Approximate values from a learned model for materials that may not exist (not calculations)

When rhombohedral La2H4O (No. 166) is calculated with ML-r²SCAN, the bulk modulus is 78 GPa.